Estimates for ideal, clean interfaces

Pm-3m Pd3Sn(111) on P-3m1 SiTe2(0001) / ML-predicted r²SCAN+rVV10 / work of separation W_sep: 1.3 J/m2